A machine-learned model estimated all of the following values to approximate the stated functional; they are not calculations or measurements. Some random noise has been added.

Note that the ML-estimated DFT-HSE06 E_bind (neutral pair from neutral constituents, positive means attraction) for the (Ag_i + Al_i) complex in hexagonal BN is 2.0 eV.
Property: pair binding energy (neutral pair from neutral constituents, energy cost of separating the pair); system: the Bi_Ga–Pt_i center in zincblende gallium arsenide (No. 216); ML-estimated DFT-HSE06 value: about 1.2 eV.
Our ML-estimated DFT-HSE06 estimate of the binding energy of the complex for neutral defects (positive if bound) for C on O's site next to interstitial Zr in cubic Y2O3 (Ia-3) is about 6.34 eV.
Entry for Al on Si's site next to interstitial Ru in 4H-SiC (P63mc): ML-estimated DFT-HSE06 complex binding energy for neutral defects (energy cost of separating the pair) = 3.5 eV.
The table lists the ML-estimated DFT-HSE06 binding energy E_b for neutral defects (positive = bound) for the F vacancy next to Ag at an interstitial site in CaF2 (calcium fluoride) (Fm-3m) as 1.6 eV.
What does ML-estimated DFT-HSE06 give for the pair binding energy (energy released on pairing) for neutral defects of a vacancy of Ti next to Mg on Sr's site in tetragonal SrTiO3 (I4/mcm)? 1.0 eV.
Note that the ML-estimated DFT-HSE06 binding energy E_b for neutral defects (positive = bound) for Ag replacing Ti complexed with As replacing Ti (Ag_Ti–As_Ti) in anatase TiO2 (I4_1/amd) is 3.2 eV.
The ML-estimated DFT-HSE06 functional places the pair binding energy (energy released on pairing) for neutral pair from neutral constituents for interstitial N next to interstitial Na in BN (F-43m) at 4.6 eV.
We report the ML-estimated DFT-HSE06 binding energy of the complex (neutral defects, energy cost of separating the pair) for S on O's site next to interstitial Mo in cubic Y2O3 (Ia-3) as 0.7 eV.
We consider the Be_{Y}–Si_{Y} complex in C-type yttrium oxide, for which the ML-estimated DFT-HSE06 binding energy of the complex (energy cost of separating the pair) for neutral defects is 4.9 eV.
Entry for a pair made of a Bi dopant on a Si site and a Se dopant on an O site (Bi_Si–Se_O) in HfSiO4 (hafnium silicate) (I41/amd): ML-estimated DFT-HSE06 binding energy (positive if they attract) (between neutral defects) = 1.0 eV.
